| Compound | Method | Remark | Conduction band offset (insulator relative to the semiconductor) [eV] |
|---|---|---|---|
| Ta0.8Al0.2O2.3 on InGaAs2 | ML-r2SCAN with hybrid band edges, after melting in r2SCAN | this method failed a lab check | 2.18 |
| Ca2Pr2O5 on GaN | ML-r2SCAN with hybrid band edges | a learned potential made the glass; this method failed a lab check; 4f levels left out | 1.26 |
| Ti0.6Sm0.4O1.8 on MoS2 monolayer | ML-r2SCAN with hybrid band edges | a learned potential made the glass; this method failed a lab check; 4f levels left out | 1.79 |
| Sc0.9Nd0.1O1.29N0.14 on 4H-SiC | ML-r2SCAN with hybrid band edges | a learned potential made the glass; this method failed a lab check; 4f levels left out | 0.37 |
| amorphous Hf0.9B0.1O1.42N0.35 on GaN | ML-r2SCAN with hybrid band edges | a learned potential made the glass; this method failed a lab check | 1.49 |
| Si0.6Nb0.4S1.6N0.4 on GaN | ML-r2SCAN with hybrid band edges | a learned potential made the glass; this method failed a lab check | 1.20 |
| In2Sn2O7 on WSe2 monolayer | ML-r2SCAN with hybrid band edges | a learned potential made the glass; this method failed a lab check | -1.82 |
| amorphous Dy0.6Ga0.4O1.5 on GaN | ML-r2SCAN with hybrid band edges | a learned potential made the glass; this method failed a lab check; 4f levels left out | 1.05 |